Rough figures, taken from calculations and perturbed at random.

The approximate r2SCAN+rVV10 with HSE06 band edges result for the band offset VBM(BiClTe) − VBM(PtSe<sub>2</sub>) of the PtSe<sub>2</sub>/BiClTe vdW heterojunction (remark: this method failed a lab check: barrier for holes) is about -0.53 eV.
Density functional theory with approximate r2SCAN+rVV10 with HSE06 band edges puts the band offset VBM(MoS<sub>2</sub>) − VBM(Mo<sub>0.5</sub>W<sub>0.5</sub>Se<sub>2</sub>) for the W<sub>0.5</sub>Mo<sub>0.5</sub>Se<sub>2</sub>/MoS<sub>2</sub> vdW heterojunction (remark: this method failed a lab check: barrier for holes) at -1.2 eV.
Question: For PdS2 on PtTe2 (remark: this method failed a lab check: barrier for holes), what is the band offset VBM(PtTe<sub>2</sub>) − VBM(PdS<sub>2</sub>) in approximate r2SCAN+rVV10 with HSE06 band edges? Answer: 1.76 eV.
Here the band offset VBM(In<sub>2</sub>Se<sub>3</sub>-tet) − VBM(GeH) for GeH on In2Se3-tet (remark: this method failed a lab check: barrier for holes) is given by approximate r2SCAN+rVV10 with HSE06 band edges as 0.27 eV.
Q: What is the approximate r2SCAN+rVV10 with HSE06 band edges band offset VBM(TeO<sub>2</sub>) − VBM(SnSe<sub>2</sub>) for the SnSe<sub>2</sub>/TeO<sub>2</sub> vdW heterojunction (remark: this method failed a lab check: barrier for holes)? A: 0.0 eV.
The short answer is that the approximate r2SCAN+rVV10 with HSE06 band edges band offset VBM(MoSSe) − VBM(WSeS) for WSeS on MoSSe (remark: this method failed a lab check: barrier for holes) is about 0.4 eV.
Approximate r2SCAN+rVV10 with HSE06 band edges predicts the band offset VBM(HfSe<sub>3</sub>) − VBM(SnSe<sub>2</sub>) for the SnSe<sub>2</sub>/HfSe<sub>3</sub> vdW heterojunction (remark: this method failed a lab check: barrier for holes) to be 0.7 eV.
Question: For the W<sub>0.75</sub>Mo<sub>0.25</sub>S<sub>2</sub>/MoTeS vdW heterojunction (remark: this method failed a lab check: barrier for holes), what is the band offset VBM(MoTeS) − VBM(Mo<sub>0.25</sub>W<sub>0.75</sub>S<sub>2</sub>) in approximate r2SCAN+rVV10 with HSE06 band edges? Answer: about 0.4 eV.
The approximate r2SCAN+rVV10 with HSE06 band edges number for the band offset VBM(WSe<sub>2</sub>) − VBM(MoO<sub>3</sub>) of the MoO<sub>3</sub>/WSe<sub>2</sub> vdW heterojunction (remark: unreliable, as it has next to no gap; this method failed a lab check: barrier for holes) is 2.98 eV.
The value we adopt for the approximate r2SCAN+rVV10 with HSE06 band edges band offset VBM(GaS) − VBM(LaOBr) of the LaOBr/GaS vdW heterojunction (remark: this method failed a lab check: barrier for holes) is about 1.25 eV.
For the PtSeS/PdS<sub>2</sub> vdW heterojunction (remark: this method failed a lab check: barrier for holes), the approximate r2SCAN+rVV10 with HSE06 band edges band offset VBM(PdS<sub>2</sub>) − VBM(PtSeS) is 0.45 eV.
System: BiITe on BiI3 (remark: this method failed a lab check: barrier for holes); functional: approximate r2SCAN+rVV10 with HSE06 band edges; band offset VBM(BiI<sub>3</sub>) − VBM(BiITe): -1.42 eV.
The predicted band offset VBM(PtSeTe) − VBM(ZrSe<sub>2</sub>) for the ZrSe<sub>2</sub>/PtSeTe vdW heterojunction (remark: unreliable, as it has next to no gap; this method failed a lab check: barrier for holes), using approximate r2SCAN+rVV10 with HSE06 band edges, is 1.01 eV.
When the InOBr/InSe vdW heterojunction (remark: this method failed a lab check: barrier for holes) is treated with approximate r2SCAN+rVV10 with HSE06 band edges, the band offset VBM(InSe) − VBM(InOBr) is about 1.54 eV.
For the band offset VBM(WSeS) − VBM(Mo<sub>0.25</sub>W<sub>0.75</sub>Te<sub>2</sub>) of the W<sub>0.75</sub>Mo<sub>0.25</sub>Te<sub>2</sub>/WSeS vdW heterojunction (remark: this method failed a lab check: barrier for holes), approximate r2SCAN+rVV10 with HSE06 band edges yields -0.75 eV.
For a system consisting of the LaOBr/BiTeI vdW heterojunction (remark: this method failed a lab check: barrier for holes), the approximate r2SCAN+rVV10 with HSE06 band edges band offset VBM(BiTeI) − VBM(LaOBr) is about 2.3 eV.
Entry for the HfSeS/W<sub>0.25</sub>Mo<sub>0.75</sub>Te<sub>2</sub> vdW heterojunction (remark: this method failed a lab check: barrier for holes): approximate r2SCAN+rVV10 with HSE06 band edges band offset VBM(Mo<sub>0.75</sub>W<sub>0.25</sub>Te<sub>2</sub>) − VBM(HfSeS) = 1.52 eV.
